crystal; space group; functional; result
cubic NbRuSb(110)/orthorhombic BaSiN2(010) stack; -; ML-r2SCAN+rVV10 with HSE06 band edges; conduction offset (film less substrate) -2.39 eV
B2MgMn2O6; R3, no. 146; ML-r2SCAN+U; distance to the next valence band of its spin 0.038 eV
At2Ce2Cl2Se; R-3m, no. 166; ML-r2SCAN+rVV10 shifted to the HSE06 gap; refractive index at 589 nm (along c) 2.05
Mg2NaP2Rb; P4mm, no. 99; ML-r2SCAN+rVV10; electron mass (in the ab plane) 0.216 m_e